compound & space group & functional & result \\
\hline
Sc$_6$Ti$_2$N$_7$ & Fm$\bar{3}$m & ML-r2SCAN meta-GGA & room-temperature resistivity 30.2 uOhm cm \\
NaMgAs & F-43m & ML-r2SCAN meta-GGA & B$_0$ 42.9 GPa \\